Machine-learning estimates, not calculations

estimated hybrid DFT (HSE06) predicts that a pair made of iron on the indium site and an oxygen vacancy defect in monoclinic IGZO [P2/m, #10] (alloy in an ordered configuration) (remark: shallow levels aren't counted) has a trap depth Ec − Et (+2/+1) of 1.46 eV.
ML-hybrid DFT (HSE06) predicts that a pair made of boron on the zirconium site and gallium on the zirconium site in monoclinic ordered Hf0.5Zr0.5O2 [Pc, #7] (alloy in an ordered configuration) has an association energy for n-type limit, EF = Ec (isolated defects minus complex) of -0.17 eV.
ML-predicted hybrid DFT (HSE06) gives a pair made of chlorine on the carbon site and sulfur on the silicon site in 4H-silicon carbide an association energy for neutral defects (isolated defects minus complex) of 2.29 eV.
ML-estimated hybrid DFT (HSE06) predicts that C_i diffusion in corundum alumina [R-3c, #167] (q=+2) has a migration barrier of 3.17 eV.
estimated hybrid DFT (HSE06) gives a pair made of carbon on the indium site and nitrogen on the oxygen site in bixbyite indium oxide [Ia-3, #206] an association energy for C_In[+1] + N_O[+4] → (C_In-N_O)[+5] (isolated defects minus complex) of 1.36 eV.
estimated hybrid DFT (HSE06) predicts that Ca on Zr's site next to Li on Zr's site in monoclinic ZrO2 [P21/c] has an association energy for Ca_Zr[0] + Li_Zr[0] → (Ca_Zr-Li_Zr)[0] (isolated defects minus complex) of 1.22 eV.
ML-estimated hybrid DFT (HSE06) predicts that N_i diffusion in bixbyite yttrium oxide [Ia-3, #206] (q=-1) has a migration barrier of 1.75 eV.
ML-predicted hybrid DFT (HSE06) predicts that a pair made of a substitutional silver impurity and a substitutional lutetium impurity in silicon has an association energy for neutral defects (isolated defects minus complex) of 1.69 eV.
surrogate hybrid DFT (HSE06) predicts that As on Ga's site next to P on Ga's site in beta-Ga2O3 [C2/m] has an association energy for As_Ga[+2] + P_Ga[+2] → (As_Ga-P_Ga)[+4] (isolated defects minus complex) of -1.16 eV.
ML-hybrid DFT (HSE06) gives Zn on Sn's site next to interstitial Cr in rutile SnO2 [P42/mnm] an association energy for p-type limit, EF = Ev (isolated defects minus complex) of 1.43 eV.
estimated hybrid DFT (HSE06) gives B on Ge's site next to interstitial Fe in rutile GeO2 [P42/mnm] an association energy for B_Ge[-1] + Fe_i[+3] → (B_Ge-Fe_i)[+2] (isolated defects minus complex) of 2.58 eV.
ML-predicted hybrid DFT (HSE06) predicts that a pair made of bromine on the oxygen site and scandium on the hafnium site in baddeleyite-type hafnium oxide has an association energy for neutral defects (isolated defects minus complex) of 5.44 eV.
estimated hybrid DFT (HSE06) predicts that a pair made of scandium on the silicon site and zirconium on the silicon site in quartz (silica) [P3_221, #154] has an association energy for p-type limit, EF = Ev (isolated defects minus complex) of 0.67 eV.
ML-hybrid DFT (HSE06) gives a pair made of scandium on the silicon site and a silicon vacancy defect in β-silicon nitride (remark: shallow levels aren't counted) a trap level Et − Ev (-3/-4) of 3.47 eV.
ML-hybrid DFT (HSE06) gives a pair made of iodine on the arsenic site and silicon on the boron site in cubic boron arsenide [F-43m, #216] an association energy for I_As[0] + Si_B[+1] → (I_As-Si_B)[+1] (isolated defects minus complex) of 0.14 eV.
ML-predicted hybrid DFT (HSE06) gives a pair made of arsenic on the aluminum site and a nitrogen vacancy defect in aluminum nitride an association energy for As_Al[+2] + Vac_N[+1] → (As_Al-Vac_N)[+3] (isolated defects minus complex) of -0.37 eV.
ML-predicted hybrid DFT (HSE06) gives a pair made of hafnium on the gallium site and a gallium interstitial in gallium nitride (remark: shallow levels aren't counted) a trap level Et − Ev (+2/0) of 2.83 eV.
estimated hybrid DFT (HSE06) predicts that a pair made of tungsten on the lanthanum site and a manganese interstitial in A-type lanthanum oxide (remark: shallow levels aren't counted) has a trap level Et − Ev (+3/+2) of 2.69 eV.
estimated hybrid DFT (HSE06) gives a pair made of aluminum on the silicon site and yttrium on the zirconium site in tetragonal zirconium silicate [I4_1/amd, #141] (remark: shallow levels aren't counted) a trap depth Ec − Et (+1/0) of 6.25 eV.
ML-estimated hybrid DFT (HSE06) gives Ge on W's site next to O on Se's site in 2H-WSe2 [P63/mmc] an association energy for n-type limit, EF = Ec (isolated defects minus complex) of 0.15 eV.
estimated hybrid DFT (HSE06) gives a pair made of niobium on the indium site and an indium vacancy defect in indium phosphide an association energy for neutral defects (isolated defects minus complex) of 2.02 eV.
surrogate hybrid DFT (HSE06) predicts that a pair made of calcium on the silicon site and a nitrogen vacancy defect in orthorhombic disilicon dinitride oxide [Cmc2_1, #36] (remark: shallow levels aren't counted) has a trap level Et − Ev (-2/-3) of 5.66 eV.
ML-hybrid DFT (HSE06) predicts that a pair made of a lithium interstitial and a nitrogen interstitial in gallium arsenide has an association energy for Li_i[+1] + N_i[0] → (Li_i-N_i)[+1] (isolated defects minus complex) of 0.38 eV.
ML-predicted hybrid DFT (HSE06) gives a pair made of a carbon interstitial and a chromium interstitial in magnesium oxide (remark: shallow levels aren't counted) a trap level Et − Ev (+3/+2) of 1.96 eV.
ML-estimated hybrid DFT (HSE06) gives a pair made of silicon on the titanium site and tungsten on the titanium site in anatase titanium dioxide [I4_1/amd, #141] (remark: shallow levels aren't counted) a trap level Et − Ev (+2/+1) of 3.31 eV.
ML-hybrid DFT (HSE06) gives migration of the C_Se–Vac_Se pair in zinc selenide (q=0) a migration barrier of 2.05 eV.
surrogate hybrid DFT (HSE06) predicts that a pair made of a substitutional gallium impurity and a nitrogen interstitial in germanium has an association energy for n-type limit, EF = Ec (isolated defects minus complex) of 0.12 eV.
ML-estimated hybrid DFT (HSE06) predicts that B on C's site next to interstitial F in C [Fd-3m] has an association energy for B_C[-1] + F_i[-1] + h⁺ → (B_C-F_i)[-1] (isolated defects minus complex) of 0.28 eV.